Approximate values: calculated results with some random noise added.

[approximate r2SCAN] The unrelaxed interfacial separation energy per unit area for a-ZrO2 covered by crystalline NbTiN2, with 4.5 interfacial O atoms per nm² (remark: a learned potential made the glass) is 4.3 J/m2.
Turning to the complex formed by substitutional Al and a H interstitial defect in Si (silicon), the approximate HSE06 binding energy (positive if bound) for neutral defects amounts to about 1.86 eV.
Q: What is the approximate HSE06 (6+/4+) transition level above the valence band for N on O's site next to a vacancy of O in monoclinic ZrO2 (P21/c) (remark: N_O–v_O(+6) may not be converged)? A: about 1.61 eV.
At the approximate HSE06 level, the metastable (1−/2−) double acceptor level above the valence band for the complex formed by Ga at the Al position and Ge at the Al position in alpha-alumina is about 8.00 eV.
The approximate HSE06 data give the metastable (1−/2−) double acceptor level below the conduction band for the complex formed by Al at the Si position and O at the N position in β-silicon nitride (P63/m, hexagonal) (remark: the host may rearrange around Al_Si–O_N(-2)) as 1.5 eV.
We consider Ga migration by the interstitial mechanism in SiO2 (P3221, α-quartz, charge +3), for which the approximate HSE06 migration barrier Em in the [0 0 1] direction is 0.2 eV.
In approximate r2SCAN, the minimum energy found with respect to the nearest pair for charge 0 and defect–defect distance 3.61 Å associated with B on C's site next to P on Si's site in 4H-SiC (P63mc) is 1.02 eV.
What does approximate HSE06 give for the binding energy (positive if bound) for Ga_Al^{0} + Zn_Al^{1+} -> (Ga_Al-Zn_Al)^{1+} of Ga on Al's site next to Zn on Al's site in wurtzite AlN (P63mc)? about -0.05 eV.
System: the complex formed by substitutional N and substitutional Se in Si (silicon); functional: approximate HSE06; binding energy (positive if bound) for Fermi energy at the conduction band edge: 1.8 eV.
For the conduction band offset of GaSb with respect to In0.25Al0.75Sb for In0.25Al0.75Sb/GaSb on Al0.75Ga0.25Sb(001), the approximate HSE06 with spin–orbit coupling value is -0.5 eV.
For reference, the approximate HSE06 metastable (2+/1+) double donor level below the conduction band for the complex formed by C at the Ga position and a H interstitial defect in GaN (gallium nitride) is 0.36 eV.
The approximate r²SCAN+rVV10 with HSE06 band edges value of the p-type SBH for monolayer antimonene supported on CoSi2 (110) (remark: the sheet didn't stay whole; this method failed a lab check: a barrier's change between two contacts, against spectra) is 1.1 eV.
Note on diffusion of Mo-site Re via Mo vacancies in Mo (molybdenum): solute–vacancy binding energy Eb (Eb > 0 for attraction) with approximate r2SCAN is about 0.2 eV.
What does approximate r2SCAN give for the minimum energy found with respect to the nearest pair for charge +2 and defect–defect distance 3.98 Å of the complex formed by F at the O position and Sn at the In position in InGaZnO4 (IGZO) (P2/m, monoclinic, ordered alloy structure)? about -0.2 eV.
If you need the ΔEm for 3D migration for K_i diffusion in ZnTe (zinc telluride) (+1 charge state) (remark: The lowest form's or the saddle's largest moves, in the smaller cell and then in HSE06, add up to over 0.8 Å, so HSE06's value is less sure), approximate HSE06 gives 1.42 eV.
Applied to the As_Si defect coordinated to 1 Ge and 3 Si at site 1 in plane 4 of Si0.5Ge0.5/a-Ti0.50(Si,Ge)0.50 junction sample 2, approximate HSE06 with spin–orbit coupling gives the energy of segregation from the bulk as -0.38 eV.
For reference, the approximate r2SCAN partitioning energy (bulk Si0.5Ge0.5 minus bulk Si) for Li as an interstitial at the interface of Si0.5Ge0.5 on Si(001) (1.69×10¹⁴ per cm²) (remark: the alloy is an ordered stand-in) is about 0.0 eV.
Turning to YOBr on SnSe2 (remark: this method failed a lab check: barrier for holes), the approximate r²SCAN+rVV10 with HSE06 band edges valence band offset of SnSe2 with respect to YOBr amounts to about 1.6 eV.
